Estimated by a model fitted to DFT

Pm-3m NbO (100) on top of P4/mmm FePt (101) was studied in estimated r2SCAN+rVV10, where its interfacial work of separation equals 3.92 J/m^2.